Estimates for ideal, clean interfaces

[ML-estimated r²SCAN+rVV10] tetragonal VNi3(001)/hexagonal TaSi2(10-10) interface: work of separation = 4.27 J/m²
[ML-estimated r²SCAN+rVV10] Fm-3m Rh(100) on P-31m CaSb2O6(10-12) (remark: this method failed a lab check: work of separation): work of separation = 1.74 J/m²
[ML-estimated r²SCAN+rVV10] tetragonal Hf2Ge(112)/cubic ZrRu(110) interface: work of separation = 3.49 J/m²
[ML-estimated r²SCAN+rVV10] chalcopyrite CuBS2(110)/antifluorite Li2O(111) interface: work of separation = 0.31 J/m²
[ML-estimated r²SCAN+rVV10] P63/mmc NiSb(10-11) on P6/mmm NbB2(11-20): work of separation = 3.46 J/m²
[ML-estimated r²SCAN+rVV10] Nb(110)/X2 oxyorthosilicate-structured Y2SiO5(−111) interface (remark: this method failed a lab check: a work of adhesion's change between two substrates): work of separation = 1.5 J/m²
[ML-estimated r²SCAN+rVV10] bcc Li(110)/rutile RuO2(110) interface: work of separation = 3.47 J/m²
[ML-estimated r²SCAN+rVV10] Ce(001)/monazite-structured LaPO4(001) interface (remark: this method failed a lab check: a work of adhesion's change between two substrates): work of separation = 1.19 J/m²
[ML-estimated r²SCAN+rVV10] orthorhombic InI(010)/rhombohedral Ga2O3(10-11) interface: work of separation = 0.72 J/m²
[ML-estimated r²SCAN+rVV10] Au(111) on SrO(110) (rock salt structure) (remark: this method failed a lab check: a work of adhesion's change between two substrates): work of separation = 1.1 J/m²
[ML-estimated r²SCAN+rVV10] cubic LaRh2(111)/wurtzite-derived Mg2PN3(100) interface (remark: this method failed a lab check: work of separation): work of separation = 1.59 J/m²
[ML-estimated r²SCAN+rVV10] cubic TaN(100)/cubic YH2(110) interface: work of separation = 1.81 J/m²